Within ML-r2SCAN+rVV10, C16H14ZnIN2O3 in P-1 is found to have a bulk over shear modulus of 2.46.